Machine-learning estimates for real and hypothetical materials

ML-r2SCAN+rVV10 gives tetragonal LaCuOS (102) with a trigonal MgCl₂ (0001) overlayer a shortest film–substrate distance of 3.1 Å.
ML-r2SCAN+rVV10 predicts that Pnma TlAgTe(001) on P6322 BaAl2O4(0001) has a shortest film–substrate distance of 2.4 Å.
ML-r2SCAN+rVV10 gives tetragonal ZnF₂ (101) with an orthorhombic RuSb₂ (110) overlayer a shortest film–substrate distance of 2.2 Å.
ML-r2SCAN+rVV10 predicts that cubic VH₂ (111) with a tetragonal SrNb₄O₆ (001) overlayer has a shortest film–substrate distance of 2.2 Å.
ML-r2SCAN+rVV10 predicts that orthorhombic PbBr₂ (100) with an orthorhombic NiSi (001) overlayer has a shortest film–substrate distance of 2.3 Å.
ML-r2SCAN+rVV10 predicts that F-43m NbFeSb(100) on P-4m2 AlInP2(100) [zincblende (110)] has a shortest film–substrate distance of 2.2 Å.
ML-r2SCAN+rVV10 predicts that Fm-3m Pb(100) on Pm-3m AuZn(100) has a shortest film–substrate distance of 2.8 Å.
ML-r2SCAN+rVV10 predicts that P4/mmm MnIr(112) on I4/m Hf5Te4(110) has a shortest film–substrate distance of 2.6 Å.
ML-r2SCAN+rVV10 gives trigonal HfSe₂ (0001) with a monoclinic Ta₂O₅ (100) overlayer a shortest film–substrate distance of 3.1 Å.
ML-r2SCAN+rVV10 predicts that P3121 Te(10-10) on Cmcm CaAg(111) has a shortest film–substrate distance of 2.7 Å.
ML-r2SCAN+rVV10 gives tetragonal CaHI (001) with a tetragonal InGaAs₂ (100) [zincblende (110)] overlayer a shortest film–substrate distance of 3.7 Å.
ML-r2SCAN+rVV10 predicts that I-42d CuAlSe2(101) on F-43m ScPdSb(110) has a shortest film–substrate distance of 2.5 Å.
ML-r2SCAN+rVV10 predicts that cubic AgBr (100) with a monoclinic TiS₃ (001) overlayer has a shortest film–substrate distance of 3.0 Å.
ML-r2SCAN+rVV10 predicts that P63/mmc NiAs(10-10) on P-3m1 Mg3Sb2(10-11) has a shortest film–substrate distance of 2.5 Å.
ML-r2SCAN+rVV10 gives trigonal CuScS₂ (112̄0) with a trigonal Ta₂C (101̄0) overlayer a shortest film–substrate distance of 2.3 Å.
ML-r2SCAN+rVV10 gives trigonal Tm₂O₂S (0001) with a rutile CoF₂ (100) overlayer, lattice match 2 a shortest film–substrate distance of 2.0 Å.
ML-r2SCAN+rVV10 gives I4/mmm Ba2ZrS4(001) on P4/mbm V3B2(100) a shortest film–substrate distance of 2.3 Å.
ML-r2SCAN+rVV10 gives fcc Cu (111) with a cubic SrPd₂ (100) overlayer, lattice match 4 a shortest film–substrate distance of 2.5 Å.
ML-r2SCAN+rVV10 predicts that Pnma GeS(100) on R-3m CsHoO2(10-11), fit 4 has a shortest film–substrate distance of 1.8 Å.
ML-r2SCAN+rVV10 gives tetragonal Ca₂ZnN₂ (001) with a cubic ScSb (100) overlayer, lattice match 2 a shortest film–substrate distance of 2.2 Å.
ML-r2SCAN+rVV10 gives Pnma TiSi(001) on Fd-3m HfMo2(100) a shortest film–substrate distance of 2.4 Å.
ML-r2SCAN+rVV10 gives P6222 NbSi2(10-11) on R-3m CdCN2(11-20) a shortest film–substrate distance of 1.8 Å.
ML-r2SCAN+rVV10 gives rhombohedral Bi₂Se₃ (0001) with a rutile IrO₂ (110) overlayer, lattice match 2 a shortest film–substrate distance of 2.1 Å.
ML-r2SCAN+rVV10 predicts that P-31c Ti6O(0001) on P63mc ZnO(0001)A has a shortest film–substrate distance of 1.9 Å.
ML-r2SCAN+rVV10 gives β-Ta₂N (0001) with a cubic RbBr (100) overlayer a shortest film–substrate distance of 2.8 Å.
ML-r2SCAN+rVV10 predicts that ZrSi2-type HfGe₂ (010) with a tetragonal Zn₃P₂ (001) overlayer has a shortest film–substrate distance of 2.5 Å.
ML-r2SCAN+rVV10 gives trigonal ZrTe₂ (0001) with a cubic RbMnF₃ (110) overlayer a shortest film–substrate distance of 3.1 Å.
ML-r2SCAN+rVV10 predicts that perovskite GdGaO₃ (100) with a fcc Al (111) overlayer has a shortest film–substrate distance of 1.8 Å.
ML-r2SCAN+rVV10 predicts that spinel Co₃O₄ (100) with a h-YInO₃ (101̄0) overlayer has a shortest film–substrate distance of 1.8 Å.
ML-r2SCAN+rVV10 gives F-43m SiC(110) on P63/mmc BaAgSb(0001) a shortest film–substrate distance of 2.9 Å.
ML-r2SCAN+rVV10 gives cubic BaSnO₃ (110) with a hexagonal SrAgP (0001) overlayer, lattice match 2 a shortest film–substrate distance of 2.4 Å.
ML-r2SCAN+rVV10 gives cubic Ge (100) with an orthorhombic BaPd (010) overlayer a shortest film–substrate distance of 2.5 Å.